Formula & Functional & Specific interface energy γi [J m⁻²] \\
\hline
K on 4H-SiC(0001) & ML-r²SCAN & 2.26 \\
ZnTe(110)–TiS interface & ML-r²SCAN & 0.77 \\
6H-SiC(000-1)–WB2 interface & ML-r²SCAN & 1.38 \\
PtSn2 on c-BN(110) & ML-r²SCAN & 3.58 \\
InGaAs2(001)–ErSi interface & ML-r²SCAN & -0.41 \\
ZnSe(001)–NbSn2 interface & ML-r²SCAN & 0.72 \\
ZnO(10-10)–Pd2As interface & ML-r²SCAN & 1.19 \\
CdS(000-1)–WSi2 interface & ML-r²SCAN & 1.79 \\